Machine-learning estimates, not calculations

* Pnma NiGe(011) on I4/mmm TiGa3(112): ML-predicted r2SCAN+rVV10 work of separation W_sep 2.22 J/m^2
* Fm-3m NbN(100) on Pnma Nb2C(100): ML-predicted r2SCAN+rVV10 work of separation W_sep 3.03 J/m^2
* P2₁/m ZrSe₃(101)/C2/m AlNbO₄(001) junction: ML-predicted r2SCAN+rVV10 work of separation W_sep 0.31 J/m^2
* I4mm BaSrTi₂O₆(110) [perovskite (100)]/P4₂/mnm MgH₂(101) junction: ML-predicted r2SCAN+rVV10 work of separation W_sep 1.17 J/m^2
* I4₁/amd Sn(110)/P6₃/mmc MnTe(10-12) junction: ML-predicted r2SCAN+rVV10 (remark: this method failed a lab check: work of separation) work of separation W_sep 0.8 J/m^2
* I4mm BaSrTi2O6(110) [perovskite (100)] on Fm-3m LiH(100): ML-predicted r2SCAN+rVV10 work of separation W_sep 1.6 J/m^2
* Pm-3m LuMg(111) on P63mc AlN(0001)A: ML-predicted r2SCAN+rVV10 (remark: this method failed a lab check: work of separation) work of separation W_sep 3.83 J/m^2
* R-3m YOF(0001)/I-42d SiO₂(101) junction: ML-predicted r2SCAN+rVV10 work of separation W_sep 1.77 J/m^2
* P2₁/m ZrSe₃(101)/P2₁/c SrNb₂O₆(010) junction: ML-predicted r2SCAN+rVV10 work of separation W_sep 0.78 J/m^2
* P6322 Ni3N(10-11) on P212121 BaSiO3(001): ML-predicted r2SCAN+rVV10 (remark: this method failed a lab check: work of separation) work of separation W_sep 1.37 J/m^2
* I4/m Hf₅Te₄(110)/P4/mmm NbIr(101) junction: ML-predicted r2SCAN+rVV10 work of separation W_sep 2.04 J/m^2
* Fd-3m ZnAl₂O₄(111)/Pmc2₁ ScAlN₂(100) [wurtzite (11-20)] junction: ML-predicted r2SCAN+rVV10 work of separation W_sep 3.15 J/m^2
* Pm-3m Ni3Si(110) on P-3m1 SrMg2Bi2(0001): ML-predicted r2SCAN+rVV10 (remark: this method failed a lab check: work of separation) work of separation W_sep 2.26 J/m^2
* Fm-3m MgO(100)/R-3m RbHoO₂(10-14) junction: ML-predicted r2SCAN+rVV10 work of separation W_sep 0.57 J/m^2
* Pm-3m Ti3AlC(110) on Pm-3m CsBr(100): ML-predicted r2SCAN+rVV10 (remark: this method failed a lab check: work of separation) work of separation W_sep 0.68 J/m^2
* Fm-3m Co₂FeSi(111)/P6/mmm YSi₂(10-10) junction: ML-predicted r2SCAN+rVV10 work of separation W_sep 4.21 J/m^2
* Fm-3m ZrB₁₂(110)/R-3 ZnTiO₃(10-14) junction: ML-predicted r2SCAN+rVV10 (remark: this method failed a lab check: work of separation) work of separation W_sep 2.28 J/m^2
* F-43m InP(110)/F-43m InAs(100) junction: ML-predicted r2SCAN+rVV10 work of separation W_sep 1.04 J/m^2
* P6/mmm NdGa₂(10-12)/P6₃/mcm Y₅Ge₃(10-10) junction: ML-predicted r2SCAN+rVV10 work of separation W_sep 2.2 J/m^2
* Pm-3m TbHg(111)/P-3m1 Ti₂O(0001) junction: ML-predicted r2SCAN+rVV10 work of separation W_sep 3.14 J/m^2
* I4/mmm SnF₄(001)/R-3m CuGaO₂(01-12) junction: ML-predicted r2SCAN+rVV10 work of separation W_sep 0.47 J/m^2
* P6₃/mmc Cr₂AlC(0001)/P4₂/mnm MoO₂(101) junction: ML-predicted r2SCAN+rVV10 work of separation W_sep 3.58 J/m^2
* Fm-3m Cu(100)/P4/mmm MnAl(001) junction: ML-predicted r2SCAN+rVV10 work of separation W_sep 3.16 J/m^2
* Pm-3m Ni₃Ge(110)/Pca2₁ HfO₂(100) junction: ML-predicted r2SCAN+rVV10 (remark: this method failed a lab check: work of separation) work of separation W_sep 1.91 J/m^2
* P63/mmc Nb2AlC(0001) on P-3m1 BaMg2Bi2(0001): ML-predicted r2SCAN+rVV10 (remark: this method failed a lab check: work of separation) work of separation W_sep 2.15 J/m^2
* P6₃/mmc Dy(10-10)/P-6m2 TaN(11-20) junction: ML-predicted r2SCAN+rVV10 work of separation W_sep 3.53 J/m^2
* P63/mmc Pt2B(10-10) on R-3m LiPb(11-20): ML-predicted r2SCAN+rVV10 work of separation W_sep 2.01 J/m^2
* P6₃/mmc Ho(10-10)/I4/mcm Cr₅B₃(001) junction: ML-predicted r2SCAN+rVV10 work of separation W_sep 4.25 J/m^2
* Fm-3m LaH₂(111)/P6₃/mmc Re(0001) junction: ML-predicted r2SCAN+rVV10 work of separation W_sep 2.72 J/m^2
* Fd-3m ZrMo₂(110)/Pm-3m TiRu(100) junction: ML-predicted r2SCAN+rVV10 work of separation W_sep 5.18 J/m^2
* Fm-3m NdS(100) on I41/amd BaCu2O2(001): ML-predicted r2SCAN+rVV10 (remark: this method failed a lab check: work of separation) work of separation W_sep 1.72 J/m^2
* Cmce Ga(001)/P-6m2 TaN(11-20) junction: ML-predicted r2SCAN+rVV10 work of separation W_sep 2.69 J/m^2